These calculated values have been blurred a little, so none is exact.

According to approximate r2SCAN+rVV10, the reversible work per unit area to separate the interface into two free surfaces for Rh(001) on NbN(110) (rock salt structure) equals 4.35 J m⁻².
Method: approximate HSE06; property: transition level ε(4+/2+) measured from the VBM; structure: the Ca_Ga–C_N center in wurtzite gallium(III) nitride (P6_3mc) (remark: C_N–Ca_Ga(+4) may not be converged); value: 0.85 eV.
In the case of ZrS3 monolayer in contact with AuAl2(111) (remark: the sheet didn't stay whole), the unrelaxed separation energy per unit area from approximate r2SCAN+rVV10 is about 2.39 J m⁻².
With approximate HSE06, the E_b (positive = bound) for neutral pair from neutral constituents for the N_O–C_O center in β-gallium(III) oxide is 1.6 eV.
Density functional theory with approximate r²SCAN puts the partition energy ΔE_part (Si0.5Ge0.5 − Si) for B in place of Ge or Si at the interface of Si0.5Ge0.5 on Si(111) (1.95×10¹⁴ per cm²) (remark: the alloy is an ordered stand-in) at -0.3 eV.
Note that the approximate r2SCAN+rVV10 with HSE06 band edges VBM of MoTe2 relative to LaOI for a LaOI/MoTe2 van der Waals heterostructure (remark: this method failed a lab check: barrier for holes) is 1.9 eV.
Based on approximate r2SCAN+rVV10, the work per unit area to separate the interface into two free surfaces for a film of Pm-3m PdCu3(111) on P6_3/mmc Cr2AlC(0001) is estimated at 3.88 J m⁻².
When the Si0.5Ge0.5/Si(111) heterostructure with an interfacial Ge or Si atom replaced by Zn (1.95×10¹⁴ cm⁻²) (remark: the alloy is an ordered stand-in) is treated with approximate HSE06, the interface segregation energy E_seg with respect to bulk Si is -0.49 eV.
The metastable transition level ε(5+/4+) measured from the VBM for the Y_Zr–C_O center in HZO (Pc, ordered mixed crystal) (remark: C_O–Y_Zr(+5) has rearranged away from the named sites; C_O–Y_Zr(+5) may not be converged), according to approximate HSE06, is about 3.4 eV.
Turning to the V_Al–F_O center in alpha-aluminum oxide (remark: v_Al can rearrange into a lower defect), the approximate HSE06 E_b (positive = bound) for neutral pair from neutral constituents amounts to about 8.1 eV.
Next is the Si1−xGex (x = 0.625)/Si0.46875Ge0.40625Sn0.125 interface, pseudomorphic on Ge(001), where approximate HSE06 with spin–orbit coupling puts the VBM of Si0.375Ge0.625 relative to Si0.46875Ge0.40625Sn0.125 at about -0.17 eV.
For the E_b (positive = bound) for neutral pair from neutral constituents of the O_N–F_O center in sinoite (disilicon dinitride oxide) (remark: the host may rearrange around F_O(0)), approximate HSE06 yields about 2.8 eV.
Entry for the Zr_Ga–F_O center in beta-gallium(III) oxide: approximate HSE06 E_b (positive = bound) for neutral pair from neutral constituents = about -0.34 eV.
For the E_b (positive = bound) for neutral pair from neutral constituents of the B_Si–B_C center in 4H-silicon carbide, approximate HSE06 yields about 1.6 eV.
In the case of Ag_i diffusion in tetragonal STO (I4/mcm, singly positive), the barrier to long-range migration in three dimensions from approximate r²SCAN is 1.63 eV.
The approximate HSE06 with spin–orbit coupling number for the electron SBH shift of the carbon impurity in a cavity of the amorphous Ti0.50(Si,Ge)0.50 overlayer at its contact with the Si0.5Ge0.5 substrate (site 3, neighbouring 3 Ti, 3 Ge and 1 Si, sample 3) is 0.19 eV.
Approximate HSE06 predicts the E_b (positive = bound) for neutral pair from neutral constituents for the Sn_Si–Ge_Si center in alpha-quartz silicon dioxide (P3_221) to be about -0.3 eV.
Evaluating the free energy change per solute atom on segregation from the bulk to grain boundaries for the Ni impurity in Ag at T = 800 K with approximate r²SCAN gives -0.07 eV.
